Neural-network predictions:

InMg3Au4 (No. 12) by ML-r2SCAN -> bulk modulus 93 GPa
RuTlTeO6 (No. 149) by ML-r2SCAN+U -> bulk modulus 62 GPa
SnHf3Ge4C8 (No. 160) by ML-r2SCAN+rVV10 -> bulk modulus 190 GPa
AcSb (No. 225) by ML-r2SCAN -> bulk modulus 50 GPa
Pu3TlK2O12 (No. 166) by ML-r2SCAN+U -> bulk modulus 53 GPa
SnCa2SrS4 (No. 144) by ML-r2SCAN -> bulk modulus 49 GPa
Pd5Cr (No. 221) by ML-r2SCAN -> bulk modulus 172 GPa
LuBaKSi2Se9 (No. 99) by ML-r2SCAN -> bulk modulus 27 GPa
BiYCa2SbAs2 (No. 127) by ML-r2SCAN+rVV10 -> bulk modulus 55 GPa
GaCs2H4F (No. 123) by ML-r2SCAN -> bulk modulus 17 GPa
In6K2Cs (No. 123) by ML-r2SCAN -> bulk modulus 17 GPa
Pd9Ti2Te (No. 123) by ML-r2SCAN -> bulk modulus 170 GPa